Learned estimates of DFT results (not first-principles results).

At the ML-r2SCAN meta-GGA level, tetragonal HfW<sub>2</sub>Mo<sub>2</sub>O<sub>12</sub> [P4<sub>2</sub>/mmc] shows a bulk modulus B of 186 GPa.
According to ML-r²SCAN+rVV10, MgAsSe [Pbcn] has a bulk modulus B of 53 GPa.
At the ML-GGA-PBEsol level, orthorhombic V<sub>4</sub>TcGe<sub>2</sub>O<sub>16</sub> [Cmcm] shows a bulk modulus B of 179 GPa.
According to ML-r2SCAN meta-GGA, trigonal Y<sub>4</sub>InAgIr<sub>8</sub> [P31m] has a bulk modulus B of 182 GPa.